Rough figures, taken from calculations and perturbed at random

{"compound": "zinc-blende CdTe", "space_group": "F-43m", "system": "W_i migration, charge state +1, unpaired electrons: 3", "method": "approximate DFT-r2SCAN", "remark": "The search reached its limit of time before it had tried every likely hop, so a lower path is likelier than usual; If the spin changes on the way, to 5 unpaired electrons, the barrier in r2SCAN could be as low as 0.75 eV", "migration barrier (in all three dimensions) [eV]": 1.26}
{"compound": "wurtzite ZnO", "space_group": "P6_3mc", "system": "Na_i migration, charge state +1", "method": "approximate DFT-HSE06", "migration barrier (within the (0 0 1) plane) [eV]": 0.91}
{"compound": "fluorite-type CaF2", "space_group": "Fm-3m", "system": "P_i migration, charge state -1", "method": "approximate DFT-r2SCAN", "migration barrier (within the (1 1 1) plane) [eV]": 0.54}
{"compound": "zinc-blende ZnS", "space_group": "F-43m", "system": "Zn-vacancy-assisted migration of Zn-site Ga, charge state -1", "method": "approximate DFT-r2SCAN", "migration barrier (in all three dimensions) [eV]": 1.7}